SbZn7(110) surface (Fm-3m) by ML-r²SCAN -> WF 4.2 eV
amorphous Al77Mg14Si5Ti4 oxide by ML-r²SCAN (remark: a learned potential made the glass) -> predicted band gap (tail states included) 3.4 eV